Within ML-r²SCAN, Ni3Lu on amorphous ZrO2 (remark: a learned potential made the glass) is found to have a work of separation with slabs frozen at the interface geometry of 3.10 J/m2.

a Cr3Ir/a-ZrO2 stack was studied in ML-r²SCAN (remark: a learned potential made the glass), where its work of separation with slabs frozen at the interface geometry equals 3.12 J/m2.

a Pd3Pt/a-Al2O3 stack was studied in ML-r²SCAN (remark: a learned potential made the glass), where its work of separation with slabs frozen at the interface geometry equals 1.10 J/m2.

Within ML-r²SCAN, crystalline CrTiC2 on amorphous HfO2 with 7 O/nm² between them (remark: a learned potential made the glass) is found to have a work of separation with slabs frozen at the interface geometry of 3.11 J/m2.

an Al3Lu/a-ZrO2 stack, with 2 interfacial O atoms per nm² was studied in ML-r²SCAN (remark: a learned potential made the glass), where its work of separation with slabs frozen at the interface geometry equals 3.14 J/m2.

Within ML-r²SCAN, OsTi on amorphous HfO2 (remark: a learned potential made the glass) is found to have a work of separation with slabs frozen at the interface geometry of 3.50 J/m2.

a Hf3La/a-HfSiO4 stack was studied in ML-r²SCAN (remark: a learned potential made the glass), where its work of separation with slabs frozen at the interface geometry equals 2.36 J/m2.

a Cd3Si/a-HfO2 stack was studied in ML-r²SCAN (remark: a learned potential made the glass), where its work of separation with slabs frozen at the interface geometry equals 0.88 J/m2.

a crystalline Cr3ScN4/a-ZrO2 stack, with 4.5 interfacial O atoms per nm² was studied in ML-r²SCAN (remark: a learned potential made the glass), where its work of separation with slabs frozen at the interface geometry equals 4.09 J/m2.

Within ML-r²SCAN, a crystalline Nb3CrC4/a-Al2O3 stack (remark: a learned potential made the glass) is found to have a work of separation with slabs frozen at the interface geometry of 1.08 J/m2.

a W3Sn/a-ZrO2 stack was studied in ML-r²SCAN (remark: a learned potential made the glass), where its work of separation with slabs frozen at the interface geometry equals 0.77 J/m2.

PdZr on amorphous HfSiO4 was studied in ML-r²SCAN (remark: a learned potential made the glass), where its work of separation with slabs frozen at the interface geometry equals 2.13 J/m2.

Within ML-r²SCAN, RhN on amorphous HfSiO4 with 4.5 O/nm² between them (remark: a learned potential made the glass) is found to have a work of separation with slabs frozen at the interface geometry of 1.68 J/m2.

a largely disordered PtMg/a-HfO2 stack was studied in ML-r²SCAN (remark: a learned potential made the glass), where its work of separation with slabs frozen at the interface geometry equals 3.20 J/m2.

an OsZr/a-SiO2 stack was studied in ML-r²SCAN (remark: a learned potential made the glass), where its work of separation with slabs frozen at the interface geometry equals 2.28 J/m2.

Within ML-r²SCAN, a CaHf/a-Al2O3 stack (remark: a learned potential made the glass) is found to have a work of separation with slabs frozen at the interface geometry of 2.78 J/m2.